{"formula": "amorphous Lu60Mo22La18 oxide", "xc": "ML-r²SCAN", "remark": "a learned potential made the glass", "zero-frequency dielectric constant": 17.4}
{"formula": "GaBiSe", "sg": "P213", "xc": "ML-LDA", "modulus of rigidity (G) [GPa]": 18.3}
{"formula": "rhombohedral Al2BiMgZn2", "sg": "R-3m, rhombohedral", "xc": "ML-r²SCAN", "predicted energy gap [eV]": 0.00}
{"formula": "a-B2O3–HfO2–Ta2O5 (31.9 mol% B2O3, 61.1 mol% HfO2, 6.9 mol% Ta2O5)", "xc": "ML-r²SCAN with HSE06's shift", "remark": "a learned potential made the glass; this method failed a lab check", "predicted Tauc gap [eV]": 5.30}
{"formula": "monoclinic BEuKS3", "sg": "C2/m, monoclinic", "xc": "ML-r²SCAN", "effective mass of a hole (m*h) [m_e]": 25.9}
{"formula": "a-Hf0.8Mg0.2O1.54N0.17/4H-SiC", "xc": "ML-r²SCAN with hybrid band edges", "remark": "a learned potential made the glass; this method failed a lab check", "conduction band lineup (Hf0.8Mg0.2O1.54N0.17 measured from 4H-SiC) [eV]": 0.65}
{"formula": "trigonal Al16Mg3Pt4Sn6", "sg": "P-3m1, trigonal", "case": "Al(i) diffusion, path: the easiest", "xc": "ML-r²SCAN on a learned potential's paths", "E_mig [eV]": 0.70}
{"formula": "MoAl5 on diamond(110)", "xc": "ML-r²SCAN", "interface energy per unit area [J/m²]": 3.50}